Task: estimate the ML-r2SCAN+rVV10 with HSE06 band edges result for Cu(111) on SiO2(111) (α-cristobalite structure).
Answer: barrier height ΦBn 4.81 eV

Task: estimate the ML-r²SCAN result for Al3AuSc2 (Pmm2).
Answer: estimated bandgap energy 0.00 eV

Q: What does ML-HSE06 with spin–orbit coupling give for the AlAs1−xPx (x = 0.4375)–InxAl1−xAs (x = 0.8125) heterointerface, pseudomorphic on InP(110) (remark: this method failed a lab check)?
A: The barrier height for electrons going from AlAs0.5625P0.4375 to In0.8125Al0.1875As is -0.31 eV.

Task: estimate the ML-r²SCAN result for non-crystalline Al18.9Mg12.2Ta10.9O38.3N19.7 (remark: a learned potential made the glass).
Answer: per-atom formation energy -2.32 eV atom⁻¹

Q: What does ML-r2SCANh give for Mg2Ra3BaS6 (Pc)?
A: The low-frequency dielectric constant is 12.9.

Task: estimate the ML-HSE06 result for the RuTiSrKO6(102) surface (Pmmm) (from the bulk band edges).
Answer: ionization energy 6.42 eV

Task: estimate the ML-r²SCAN result for Rh2Sn6Cr3Ti15Mg6 (R3).
Answer: estimated bandgap energy 0.00 eV

Q: What does ML-r²SCAN give for La6ZrIn5Pd12 (Fddd)?
A: The intrinsic resistivity at 300 K is 92 μΩ-cm.

Task: estimate the ML-r²SCAN result for amorphous Sc36Ag21Ga4S39 (remark: a learned potential made the glass).
Answer: static dielectric constant 20.0

Q: What does ML-r²SCAN give for Ge3As2Se3 (P2_1)?
A: The clamped-ion permittivity ε∞ computed with the r2SCAN functional is 9.0.

Task: estimate the ML-r2SCAN+rVV10 result for PdSiSeS2 (C2/m).
Answer: heat of formation -0.59 eV atom⁻¹

Task: estimate the ML-r2SCAN+rVV10 with HSE06 band edges result for monolayer BiOCl on Nb(100) (remark: this method failed a lab check).
Answer: barrier height ΦBn -0.59 eV

Task: estimate the ML-r²SCAN result for a film of Fe on Ga2AsSb(110).
Answer: interfacial energy 3.36 J/m^2

Q: What does ML-r2SCAN with HSE06 band edges give for Li on Ca's site in Ca6N3HI2 (P-3m1) (remark: further charges may be stable)?
A: The (0/−) thermodynamic transition level above the valence band edge is 0.86 eV.

Q: What does ML-r2SCAN+rVV10 with HSE06 band edges give for the tetragonal AuI(001)/tetragonal Ba2ZrO4(001) interface, lattice match 2?
A: The barrier height for holes going from AuI to Ba2ZrO4 is 0.33 eV.

Q: What does ML-r²SCAN give for a dilute solid solution of nickel in W?
A: The solution energy referenced to the solute's elemental chemical potential is 1.28 eV.

Task: estimate the ML-HSE06 with spin–orbit coupling result for the Al0.1875Ga0.8125P0.875Sb0.125–GaAs1−xPx (x = 0.6875) heterointerface, pseudomorphic on GaAs(001) (remark: this method failed a lab check).
Answer: barrier height for holes going from Al0.1875Ga0.8125P0.875Sb0.125 to GaAs0.3125P0.6875 0.01 eV

Q: What does ML-r²SCAN give for copper containing dissolved germanium at 500 kelvin?
A: The intergranular segregation free energy is -0.39 eV.

Task: estimate the ML-r2SCAN+rVV10 result for the Y2Cs3I9(01-12) surface (R-3c) (from the bulk band edges).
Answer: ionization energy 6.23 eV

Task: estimate the ML-r2SCAN+rVV10 result for TiNH (Pmmn).
Answer: estimated bandgap energy 0.00 eV

Task: estimate the ML-r2SCAN and r2SCAN+rVV10 result for Y2MgS4 (Fd-3m).
Answer: clamped-ion dielectric permittivity ε(∞) 4.95

Task: estimate the ML-r²SCAN result for the Pb2ZnHf4C2(21-34) surface (R3m).
Answer: surface formation energy 1.44 J/m^2

Q: What does ML-r²SCAN give for Ga2Ir2NiGe2 (P4/mmm)?
A: The plasma frequency is 5.55 eV.

Task: estimate the ML-r2SCAN on a learned potential's paths result for S migration by the interstitial mechanism in Lu2MgZn7S11 (Ama2) (path: the easiest).
Answer: migration energy ΔEm 0.68 eV